Estimates, from a fitted model

# ML-estimated ε_∞; ML-estimated bulk modulus K [GPa]; ML-estimated thermal conductivity [W/(m K)]; ML-estimated band gap energy [electron-volts]; ML-estimated ΔH_f [eV/atom]
Y₀.₆₉Zr₀.₃₁O₁.₉ = 4.13 156 3.48 4.84 -3.83
Rb₃HgI₅ = 3.39 10.2 0.422 2.96 -1.26
rhombohedral MnIn₀.₁₇Sb₁.₈₃Se₄ [R-3m, #166] = 14.4 32.6 0.89 0.71 -0.45
Ba₆TiNb₄O₁₈ = 4.66 119 1.42 3.58 -3.25
In₂FeTe₄ = 9.5 29.3 1.67 0.92 -0.33
Nb₂NiS₅ = 22.7 65 3.85 0.28 -1.00
Al0.72In0.28N = 4.64 179 20.0 3.81 -1.17
MnPNO₃ = 3.04 78 2.90 4.59 -1.88
TlEr₀.₉₂Gd₀.₀₈Se₂ = 7.8 42.6 0.91 1.54 -1.50
Bi(AlO₂)₃ = 3.53 105 4.08 3.76 -2.82
Gd₂Bi₂Sb₂O₉ = 5.1 70 1.20 2.83 -2.20
K3NbS4 = 3.79 19.2 1.25 3.12 -1.40
Bi₀.₄₅Y₀.₅₅VO₄ = 4.81 119 2.38 2.64 -2.60
V0.74Ti0.26S2 = 17.9 54 2.94 0.35 -1.09
Ba2Ca2Ga12O22 = 3.16 100 3.39 4.71 -2.53
Al₈In₅Sb₁₃ = 11.5 54 6.7 1.30 -0.22
TmInO₃ = 3.72 168 9.9 3.75 -2.95
monoclinic Ga(LaO₂)₃ [C2, #5] = 3.85 124 2.76 5.05 -3.42
K₂SI₆ = 5.9 14.0 0.61 1.56 -0.64
Ba₂BeAs₂ = 8.5 40.8 1.36 1.14 -1.02
AlCuI₂ = 5.1 20.7 1.64 2.81 -0.50
trigonal EuBe₂P₂ [P-3m1, #164] = 9.6 72 9.6 0.99 -0.91
MgS₀.₇₄O₀.₂₆ = 4.52 84 6.1 5.01 -2.04
SeF6 = 1.92 6.9 1.47 6.77 -1.62
LiPbPS₄ = 6.2 27.2 0.90 2.57 -0.69
orthorhombic As₀.₃P₀.₇ [Cmce, #64] = 11.3 29.9 17.3 0.18 -0.03
Nd₂ScCoO₆ = 4.83 177 2.77 2.19 -3.23
hexagonal Ge₀.₉₅S₀.₁Se₀.₉ [P6₃mc, #186] = 13.6 34.7 1.11 1.17 -0.28
O3Cl = 2.56 10.4 2.17 6.58 -0.12
Rb₃Be₂H₇ = 2.67 16.1 2.42 5.52 -0.33
monoclinic S₃P₂ [P2₁/c, #14] = 5.7 14.3 2.90 3.13 -0.25
ZrNF = 5.2 167 6.5 3.14 -2.80